Surrogate-model predictions for materials that may not exist (not simulated directly):

When Al1 Ni1 Sb2 [I4/mmm] is calculated with ML-r2SCAN, the interband contribution to ε2 at 1.25 eV is 32.0.

We ran ML-r2SCAN on I1 La2 O4 Tm1 [C2/c] (for T = 300 K) and found that its median lifetime of heat-carrying phonons is 7.7 ps.

We ran ML-r2SCAN on AlTe (aluminum monotelluride) [P63/mmc] and found that its ΘD is 201 K.

We ran ML-r2SCAN on Ga3 S12 Te1 Zr7 [Fd-3m] and found that its shear wave velocity is 2.61 km s⁻¹.